Estimates, from a fitted model

Columns: ML-estimated Debye characteristic temperature [K]; ML-estimated heat of formation [eV/atom]; ML-estimated bulk modulus B [GPa]; ML-estimated thermal conductivity k [W/mK]
Rb6Ca3V2CdO12: 308 -2.43 55 1.09
NiNb0.768Ti0.032Sb: 315 -0.38 129 6.8
Ba5B3O9Br: 282 -3.05 61 1.52
Sn6NO: 195 -0.26 56 10.0
BaMgY2O5: 460 -3.53 124 2.37
TbGa2Ir3: 322 -0.67 195 14.6
Ir0.83Nb0.17: 396 -0.36 322 58
Ga5S6 (#163): 269 -0.98 38.0 3.80
HfPtW: 291 -0.59 241 10.4
CaFe2N2: 420 -0.64 108 8.0
Ti3Al0.4Ga0.6: 457 -0.31 111 7.0
La(AlRh)2: 253 -0.89 114 22.5
TlSbLiSe3: 149 -0.55 22.9 0.482
La3Zn: 155 -0.18 33.0 9.9
Sr2CuSe0.32W0.68O6: 373 -2.37 128 2.14
Sr2NiTe0.5Mo0.5O6: 425 -2.36 140 2.10
MgFe2P2: 467 -0.62 98 6.3
CuIr2Te3.78S0.22: 159 -0.27 82 2.99
SnOs4S12: 274 -0.42 65 7.6
IrSb: 256 -0.33 172 28.3
La0.3Ce0.7Co2P2: 453 -1.03 134 4.94
Se0.0108Ir1.0692Si: 307 -0.68 230 14.1
HoSnN: 257 -1.18 84 19.6
BaNi13: 379 -0.04 144 38.7
RbBi(SO4)2: 286 -1.66 35.3 1.33
LaGa3Ni: 304 -0.64 89 20.9
MnAgP: 288 -0.21 83 2.04
BaZn2Bi2: 182 -0.49 42.6 1.48
In2CuPt: 225 -0.38 110 43.5
P4/mmm LaMg5Rh: 302 -0.30 51 23.4
Mg(SeSn)6: 208 -0.53 41.8 0.69
HfTaZr (#229): 162 -0.07 114 17.1